Output of a DFT surrogate for possibly hypothetical materials (not first-principles results).

| formula | symmetry | method | ΔEf [eV per atom] |
|---|---|---|---|
| Lu7H7AtNO6 | Cm | ML-r2SCAN+rVV10 | -2.28 |